# Learned estimates of DFT results for possibly hypothetical materials (not first-principles results)

We ran ML-DFT-r2SCAN on melt-quenched amorphous SiCaO$_x$N$_y$ (Si:Ca = 81:19, O:N = 68:32) (remark: a learned potential made the glass) and found that its static dielectric constant is 7.29.
We ran ML-HSE06 with spin–orbit coupling on In0.8125Ga0.1875As/GaAs0.5Sb0.5 on InP(110) (remark: this method failed a lab check) and found that its electron barrier from the first layer into the second is 0.52 eV.
When the Pd_Ge–Ge_Pd double antisite in tetragonal LaPr$_2$Si$_4$Ge$_2$Pd$_6$ in P4mm, No. 99 (charge: 0) is calculated with ML-DFT-r2SCAN, the energy to exchange two nearby atoms is 0.82 eV.
We ran an ML model of a dielectric-dependent hybrid with spin–orbit coupling on an YInO$_3$/BaTiO$_3$ heterostructure, strained to KNbO$_3$ (001) (remark: this method failed a lab check) and found that its hole barrier from the first layer into the second is -0.18 eV.